## La4SiAsTe2 (space group No. 10)
ML-r²SCAN+rVV10 results
elastic constant (C12): 33 GPa

## K2Mg3O4 (potassium magnesium oxide) (space group No. 15)
ML-r²SCAN results
elastic constant (C12): 46 GPa

## La7Ru2Au2 intermetallic (space group No. 44)
ML-r²SCAN results
elastic constant (C12): 37 GPa

## Zn3PdO2(BO3)2 (space group No. 12)
ML-r²SCAN results
elastic constant (C12): 103 GPa

## Zr3Fe2Ag4 intermetallic (space group No. 12)
ML-r²SCAN results
elastic constant (C12): 91 GPa

## Ag2MgGeSe4 (space group I-42m)
ML-r²SCAN+rVV10 results
elastic constant (C12): 48 GPa

## Ca3YbMg4O12 (calcium ytterbium magnesium oxide) (space group No. 11)
ML-r²SCAN+U results
elastic constant (C12): 94 GPa

## Fe(H2AsO2)3 (space group No. 8)
ML-r²SCAN+rVV10 results
elastic constant (C12): 16 GPa

## Ca2ThAl4Si4 (calcium thorium aluminum silicide) (space group No. 217)
ML-r²SCAN results
elastic constant (C12): 51 GPa

## Tl3Fe(IO2)6 (space group No. 15)
ML-r²SCAN+U results
elastic constant (C12): 15 GPa

## Sc4AuRh3 (space group I4/mmm)
ML-r²SCAN results
elastic constant (C12): 100 GPa

## C4Cl8F2O6Zr2Se2 (space group No. 15)
ML-r²SCAN+rVV10 results
elastic constant (C12): 11 GPa

## Ba3RhGa7 intermetallic (space group No. 63)
ML-r²SCAN results
elastic constant (C12): 28 GPa

## La5ZnGaSi6 (lanthanum zinc gallium silicide) (space group No. 164)
ML-r²SCAN results
elastic constant (C12): 49 GPa

## Fe9Cu2Rh6Au5 intermetallic (space group No. 1)
ML-r²SCAN results
elastic constant (C12): 154 GPa

## Ti13Pt3C3N4 (space group No. 160)
ML-r²SCAN results
elastic constant (C12): 135 GPa